# Predictions of a model fitted to DFT

Task: estimate the ML-DFT-HSE06 result for Li6Ta6AsSe5S9 in P-1.
Answer: predicted E_g 0.00 eV

Task: estimate the ML-r2SCAN+rVV10 with HSE06 band edges result for a film of TbN(100) [Fm-3m] on ZnO(0001)A [P63mc] (remark: 4f levels left out).
Answer: VBO (film − the substrate) 1.85 eV

Q: What does ML-DFT-r2SCAN give for Sr2Pt3O8 in R-3m?
A: The static dielectric constant ε_0 is 9.2.

Task: estimate the ML-DFT-HSE06 result for the SrZn4O5(11-20) surface in P3m1 (from the bulk band edges).
Answer: ionization energy 5.41 eV

Q: What does ML-RPBE give for the ZnTb2Te4(001) surface in P2/m?
A: The RPBE adsorption energy of Cl is -0.35 eV.

Task: estimate the ML-r2SCAN+rVV10 with HSE06 band edges result for F-43m BN(110) on 4H SiC(0001)A.
Answer: VBO (film − the substrate) -0.94 eV

Q: What does ML-r2SCAN+rVV10 give for amorphous Sb24W10Te66 (remark: a learned potential made the glass)?
A: The energy of formation ΔE_f is 0.00 eV per atom.

Task: estimate the ML-DFT-HSE06 result for Hf4TiCd2Sn2S6O34 in C2/m.
Answer: predicted E_g 4.34 eV